Machine-learning estimates, not calculations

baddeleyite-type HfO2, complex of As replacing a Hf atom and an O atom occupying a Hf site by ML-estimated HSE06 -> pair binding energy at total charge -2 0.95 eV
InGaZnO4 [P2/m], empty Zn lattice site and Ag on the In sublattice side by side, an ordered alloy by ML-estimated HSE06 -> binding energy of the pair in charge state -1 0.97 eV
4H-SiC, Si_C-Cu_i complex by estimated HSE06 -> binding energy (attraction positive) for Si_C(0) + Cu_i(0) → Si_C–Cu_i(0) 0.53 eV
monoclinic ZrO2, complex of substitutional Sr on the Zr sublattice and a Be_i interstitial by estimated HSE06 -> reaction energy gain for Sr_Zr(0) + Be_i(+2) → Sr_Zr–Be_i(+2) 0.34 eV
zinc-blende InP, I_P substitution next to zinc on the indium site by estimated HSE06 -> binding energy associated with I_P(+2) + Zn_In(-1) → I_P–Zn_In(+1) 0.95 eV
In0.5Ga0.5As, with In and Ga in alternate (001) planes (the real alloy is mostly random), Ag_Ga-Be_Ga pair by ML-HSE06 -> binding energy with pair and constituents neutral 0.19 eV
quartz-type GeO2, S substituting for O immediately neighbouring a vacant Ge site by surrogate HSE06 -> equilibrium binding energy at mid-gap 4.87 eV
wurtzite GaN [P63mc], Hf substituting for Ga as a nearest neighbour of Be occupying one Ga site by estimated HSE06 -> reaction energy gain for Be_Ga(-1) + Hf_Ga(+1) → Be_Ga–Hf_Ga(0) 0.59 eV
ZrSiO4 [I41/amd], V_O vacancy beside substitutional beryllium on the zirconium sublattice by estimated HSE06 -> binding energy associated with Be_Zr(-2) + v_O(+2) → Be_Zr–v_O(0) 2.66 eV
silicon, Br on Si's site next to C on Si's site by ML-predicted HSE06 -> pair binding energy (Br_Si(0) + C_Si(0) → Br_Si–C_Si(0)) 0.97 eV
bixbyite In2O3, Ge_In-Mn_i pair by ML-HSE06 -> charge-conserving binding energy for Ge_In(+1) + Mn_i(0) → Ge_In–Mn_i(+1) 0.29 eV
diamond-cubic Ge, Sb on Ge's site next to interstitial Fe by ML-estimated HSE06 -> reaction energy gain for Sb_Ge(+1) + Fe_i(0) → Sb_Ge–Fe_i(+1) 0.02 eV